Estimates for ideal, clean interfaces

Within ML-r2SCAN+rVV10, TiSe(10-10) (P63/mmc)/Tc(0001) (P63/mmc) is found to have a work of separation (WoS) of 2.67 J/m2.
Within ML-r2SCAN+rVV10, LiGa(111) (Fd-3m)/HfGe2(010) (Cmcm) is found to have a work of separation (WoS) of 1.43 J/m2.
Pm-3m HfRu(110) on Fd-3m ZrW2(110) was studied in ML-r2SCAN+rVV10, where its work of separation (WoS) equals 4.77 J/m2.
Immm LiC(101) on P-3m1 CaZn2P2(10-11) was studied in ML-r2SCAN+rVV10, where its work of separation (WoS) equals 0.86 J/m2.
Within ML-r2SCAN+rVV10, R-3m AgScO2(0001) on F-43m ZnS(100) is found to have a work of separation (WoS) of 1.99 J/m2.
NiTe2(0001) (P-3m1)/Ba3Nb2O8(0001) (R-3m) was studied in ML-r2SCAN+rVV10 (remark: this method failed a lab check: work of separation), where its work of separation (WoS) equals 0.3 J/m2.
PdTe(10-10) (P63/mmc)/PtGe(011) (Pnma) was studied in ML-r2SCAN+rVV10, where its work of separation (WoS) equals 1.55 J/m2.
Within ML-r2SCAN+rVV10, CoPt(101) (P4/mmm)/Mo2B(101) (I4/mcm) is found to have a work of separation (WoS) of 4.11 J/m2.
Within ML-r2SCAN+rVV10, Ti2GaN(0001) (P63/mmc)/Ti3O(0001) (P-31c) is found to have a work of separation (WoS) of 4.78 J/m2.
I4/mmm Pt2Si(100) on Pnma FeB(110) was studied in ML-r2SCAN+rVV10, where its work of separation (WoS) equals 3.43 J/m2.
Fm-3m LaMg3(111) on Im-3m K(110) was studied in ML-r2SCAN+rVV10, where its work of separation (WoS) equals 0.65 J/m2.
YSi(010) (Cmcm)/CuAlTe2(110) (I-42d) was studied in ML-r2SCAN+rVV10 (remark: this method failed a lab check: work of separation), where its work of separation (WoS) equals 1.31 J/m2.
ScN(100) (Fm-3m)/YNiSb(100) (F-43m) was studied in ML-r2SCAN+rVV10, where its work of separation (WoS) equals 1.32 J/m2.
Within ML-r2SCAN+rVV10, Pm-3m YPd3(110) on Fm-3m Pt(100) is found to have a work of separation (WoS) of 3.93 J/m2.
Within ML-r2SCAN+rVV10, BaMg2Sb2(10-11) (P-3m1)/LuVO4(100) (I41/amd) is found to have a work of separation (WoS) of 0.59 J/m2.
Within ML-r2SCAN+rVV10, Pd7Se2(001) (P21/c)/InN(10-10) (P63mc) (remark: this method failed a lab check: work of separation) is found to have a work of separation (WoS) of 1.98 J/m2.
Fm-3m NaF(100) on R-3 Y6WO12(11-20) was studied in ML-r2SCAN+rVV10, where its work of separation (WoS) equals 0.59 J/m2.
Within ML-r2SCAN+rVV10, Si3Ge(110) (P-4m2) [diamond structure (100)]/Sr3As4(010) (Fdd2) is found to have a work of separation (WoS) of 1.17 J/m2.
Within ML-r2SCAN+rVV10, Pt(111) bonded to Mo-terminated Mo2B(001) (remark: this method has passed no lab check, and failed one on pairs that react) is found to have an interfacial cleavage energy of 5.8 J/m2.
Within ML-r2SCAN+rVV10, I41md NbAs(101) on P63/mmc Ti2AlC(0001) is found to have a work of separation (WoS) of 3.78 J/m2.
Within ML-r2SCAN+rVV10, P4/mmm MnAl(001) on Pm-3m RbHgF3(100) (remark: this method failed a lab check: work of separation) is found to have a work of separation (WoS) of 3.47 J/m2.
InTe(110) (Fm-3m)/NdZn(100) (Pm-3m) was studied in ML-r2SCAN+rVV10, where its work of separation (WoS) equals 2 J/m2.
Within ML-r2SCAN+rVV10, TmMg(110) (Pm-3m)/NiB(111) (Cmcm) is found to have a work of separation (WoS) of 3.43 J/m2.
Ti3Se4(10-10) (P63/m)/Ti5Si3(10-10) (P63/mcm) was studied in ML-r2SCAN+rVV10, where its work of separation (WoS) equals 2.62 J/m2.